compound & functional & remark & result \\
\hline
interface between ZrAg and ZnSe(001) & ML-r2SCAN & - & interface energy -0.50 J/m² \\
42.5In2O3–24.2Al2O3–33.3SiO2 glass (mol%) & ML-r2SCAN+rVV10 & a learned potential made the glass & density 4.97 g/cm³ \\